SmAg4Cd (space group F-43m) by ML-r2SCAN, quasi-harmonic to first order → direction-averaged linear expansion coefficient α_L(300 K) computed with the r2SCAN functional 18.3 ppm/°C
monoclinic lead hafnium oxide PbHf3O7 (space group P21/m) by ML-r2SCAN → orientation-averaged linear expansion coefficient α(300 K) 5.9 ppm/°C
tetragonal Co-Zn-Al compound Co10Zn11Al5 (space group P4/mmm) by ML-r2SCAN, quasi-harmonic to first order → direction-averaged linear expansion coefficient α_L(300 K) computed with the r2SCAN functional 13.5 ppm/°C
orthorhombic Ca2Th2Ti3Au4N5 (space group Amm2) by ML-r2SCAN → orientation-averaged linear expansion coefficient α(300 K) 9.8 ppm/°C
hexagonal Ni-Bi compound Ni3Bi (space group P63/mmc) by ML-r2SCAN, quasi-harmonic to first order → direction-averaged linear expansion coefficient α_L(300 K) computed with the r2SCAN functional 15.6 ppm/°C
orthorhombic La-Cu-Ga compound LaCu2Ga5 (space group Imm2) by ML-r2SCAN, quasi-harmonic to first order → direction-averaged linear expansion coefficient α_L(300 K) computed with the r2SCAN functional 16.2 ppm/°C
NaLaOsH6 (space group F-43m) by ML-r2SCAN+rVV10 → orientation-averaged linear expansion coefficient α(300 K) 17.6 ppm/°C
monoclinic lanthanum iron oxide LaFeO3 (space group P21/c) by ML-r2SCAN+U → orientation-averaged linear expansion coefficient α(300 K) 9.0 ppm/°C
Ta3AlC2 MAX phase by ML-r2SCAN → orientation-averaged linear expansion coefficient α(300 K) 5.7 ppm/°C
Li3AcP2 (space group P-3m1) by ML-r2SCAN+rVV10 → orientation-averaged linear expansion coefficient α(300 K) 18.5 ppm/°C
hexagonal hafnium selenide Hf2Se (space group P63/mmc) by ML-r2SCAN → orientation-averaged linear expansion coefficient α(300 K) 7.4 ppm/°C
tetragonal magnesium tin arsenide MgSnAs2 (space group I-42d) by ML-r2SCAN → orientation-averaged linear expansion coefficient α(300 K) 5.1 ppm/°C
DyCuAg5Sn3 (space group P3) by ML-r2SCAN, quasi-harmonic to first order → direction-averaged linear expansion coefficient α_L(300 K) computed with the r2SCAN functional 20.0 ppm/°C
monoclinic Hf5Ge4S9 (space group C2/m) by ML-r2SCAN → orientation-averaged linear expansion coefficient α(300 K) 9.3 ppm/°C
monoclinic Li-La-Bi compound LiLaBi (space group P21/m) by ML-r2SCAN, quasi-harmonic to first order → direction-averaged linear expansion coefficient α_L(300 K) computed with the r2SCAN functional 15.9 ppm/°C
orthorhombic cobalt niobium oxide Co3Nb2O8 (space group Pccn) by ML-r2SCAN+U → orientation-averaged linear expansion coefficient α(300 K) 7.4 ppm/°C